formula  theory  remark  Young's modulus E [GPa]
amorphous Sb11Te46Se43  ML-r²SCAN+rVV10  a learned potential made the glass  18
amorphous Zr51Si43B6 oxynitride with 50% N  ML-r²SCAN+rVV10  a learned potential made the glass  140